Learned estimates of DFT results for real and hypothetical materials:

MnAl3InHgTe9 [C2/m] by ML-r2SCAN+rVV10 → lattice vibrational free energy at 1000 K -497 meV per atom
Na6CuSi3AuS10 [Pmm2] by ML-r2SCAN meta-GGA → lattice vibrational free energy at 1000 K -361 meV per atom
CH₃LaO₇S [P4₃, tetragonal] by ML-r2SCAN meta-GGA → lattice vibrational free energy at 1000 K -89 meV per atom
CaScCr5Ga2Ir3 [C2] by ML-r2SCAN meta-GGA → lattice vibrational free energy at 1000 K -378 meV per atom
LiMn2SbS4 [P2/c] by ML-r2SCAN meta-GGA → lattice vibrational free energy at 1000 K -380 meV per atom
Y2CuHfO6 [Pc] by ML-r2SCAN meta-GGA → lattice vibrational free energy at 1000 K -240 meV per atom
YF₃ [R-3c, rhombohedral] by ML-r2SCAN meta-GGA → lattice vibrational free energy at 1000 K -334 meV per atom
FeCo₂ [P-3m1, trigonal] by ML-r2SCAN meta-GGA → lattice vibrational free energy at 1000 K -308 meV per atom
FeCo₂AlC [P4/mmm, tetragonal] by ML-r2SCAN meta-GGA → lattice vibrational free energy at 1000 K -248 meV per atom
ZrSO₄ [C2/m, monoclinic] by ML-r2SCAN+U → lattice vibrational free energy at 1000 K -196 meV per atom
Ti₃Rh [Pm-3n, cubic] by ML-r2SCAN meta-GGA → lattice vibrational free energy at 1000 K -379 meV per atom
Ba₂NCl [R-3m, rhombohedral] by ML-r2SCAN+rVV10 → lattice vibrational free energy at 1000 K -461 meV per atom
TlOCl [R-3, rhombohedral] by ML-r2SCAN meta-GGA → lattice vibrational free energy at 1000 K -389 meV per atom
ZrTiGa2 [P4/mmm] by ML-r2SCAN meta-GGA → lattice vibrational free energy at 1000 K -376 meV per atom
RbCl [Fm-3m, cubic] by ML-r2SCAN meta-GGA → lattice vibrational free energy at 1000 K -539 meV per atom
Ag₂InGaBi₂S₂ [P1, triclinic] by ML-r2SCAN meta-GGA → lattice vibrational free energy at 1000 K -520 meV per atom
NiBe₂Te₃ [Cc, monoclinic] by ML-r2SCAN+rVV10 → lattice vibrational free energy at 1000 K -347 meV per atom
SrLaInSe₄ [P1, triclinic] by ML-r2SCAN+rVV10 → lattice vibrational free energy at 1000 K -483 meV per atom
Mg₆Ti₃RuO₁₄ [P2₁, monoclinic] by ML-r2SCAN meta-GGA → lattice vibrational free energy at 1000 K -170 meV per atom
Ca2AuAs [Cmcm] by ML-r2SCAN meta-GGA → lattice vibrational free energy at 1000 K -475 meV per atom
Cd4SSe3 [P-43m] by ML-r2SCAN+rVV10 → lattice vibrational free energy at 1000 K -479 meV per atom
La₂YSc₃Fe₆O₁₈ [P-1, triclinic] by ML-r2SCAN meta-GGA → lattice vibrational free energy at 1000 K -218 meV per atom
In₂TiTa₂S₆ [C2/m, monoclinic] by ML-r2SCAN meta-GGA → lattice vibrational free energy at 1000 K -379 meV per atom
KNa₃RuO₅ [C2/m, monoclinic] by ML-r2SCAN meta-GGA → lattice vibrational free energy at 1000 K -266 meV per atom
Cr₃OF₅ [C2/m, monoclinic] by ML-r2SCAN+U → lattice vibrational free energy at 1000 K -241 meV per atom
Y4Fe2Ga [Fd-3m] by ML-r2SCAN meta-GGA → lattice vibrational free energy at 1000 K -456 meV per atom
Ni₃Te₃SO₈ [P4₁2₁2, tetragonal] by ML-r2SCAN meta-GGA → lattice vibrational free energy at 1000 K -248 meV per atom
AlGaFe₁₂GeW [P4/mmm, tetragonal] by ML-r2SCAN meta-GGA → lattice vibrational free energy at 1000 K -327 meV per atom
Ag₃CrBr₆ [P-31c, trigonal] by ML-r2SCAN+U → lattice vibrational free energy at 1000 K -540 meV per atom
YGaCTe [P63mc] by ML-r2SCAN meta-GGA → lattice vibrational free energy at 1000 K -344 meV per atom
Pr₃SbTe₃ [P2₁/m, monoclinic] by ML-r2SCAN+rVV10 → lattice vibrational free energy at 1000 K -521 meV per atom
Ca₄Mg₂Cd₃P₆ [Pc, monoclinic] by ML-r2SCAN meta-GGA → lattice vibrational free energy at 1000 K -363 meV per atom